Predictions of a model fitted to DFT for real and hypothetical materials:

ML-r²SCAN run on monoclinic YZrNbN₃ (space group P2₁/m, monoclinic) finished: states at the Fermi level = 0.290 per eV per atom
ML-r²SCAN run on tetragonal Ta₅Zn₂ (space group I4/mmm, tetragonal) finished: states at the Fermi level = 0.75 per eV per atom
ML-r²SCAN run on rhombohedral Sc₄Co₂RhMg (space group R3̄m, rhombohedral) finished: states at the Fermi level = 0.385 per eV per atom
ML-r²SCAN run on rhombohedral DyMn₂In₄NiMo₁₀ (space group R3m, rhombohedral) finished: states at the Fermi level = 0.620 per eV per atom